# Estimates from a network trained on simulations for real and hypothetical materials

According to ML-r²SCAN+U+rVV10, the (110) surface of CaV2O6 (space group C2/c) has an ionization energy of 8.3 eV. At the ML-r²SCAN+U+rVV10 level, the (101) surface plane of MgNa2O2 (space group Immm) shows an ionization energy of 3.7 eV. According to ML-r²SCAN+rVV10, the (001) surface of CaHgSe2 (space group P-4m2) has an ionization energy of 6.2 eV. At the ML-r²SCAN+U level, the (10-14) surface plane of CaMgZr2O6 (space group R-3) shows an ionization energy of 6.5 eV.